Surrogate-model predictions for known or invented materials (not simulated directly):

At the ML-RPBE level, the (221) surface plane of monoclinic Zr$_6$P$_2$O (C2/m, no. 12) shows a RPBE adsorption energy of H of -1.19 eV.
According to ML-r2SCAN, the (110) surface plane of cubic MnFe$_2$Ge (Fm$\bar{3}$m, no. 225) has a meta-GGA (r2SCAN) adsorption energy for *O of -1.17 eV.
At the ML model of the study of adsorption in HSE06+D4 (starting from r2SCAN's structures) level, the (001) surface plane of tetragonal PdMoY (P4/nmm, no. 129) shows an OH adsorption energy (HSE06+D4) of -2.02 eV.
According to ML-r2SCAN, the (10-10) surface of ThPt2In (P63/mmc) has a meta-GGA (r2SCAN) adsorption energy for *H of -0.52 eV.
At the ML model of the study of adsorption in HSE06+D4 (starting from r2SCAN's structures) level, the (01$\bar{1}$) surface plane of triclinic Bi$_4$SnNa$_3$Ba$_8$Se$_4$ (P1, no. 1) shows a HSE06+D4 adsorption energy of oxygen of -0.55 eV.
According to ML-RPBE, the (001) surface of Cu2NiGe (Pmmn) has a RPBE adsorption energy of H of -0.19 eV.
According to an ML model of the study of adsorption in HSE06 (starting from r2SCAN's structures), the (1-21) surface of In3Ir(YO3)4 (P-1) has a ΔE$_{ads}$(H$_2$O) at the HSE06 level of -1.50 eV.
At the ML-RPBE level, the (001) surface plane of tetragonal GaMnCu$_2$ (I4/mmm, no. 139) shows a RPBE adsorption energy of S of -1.69 eV.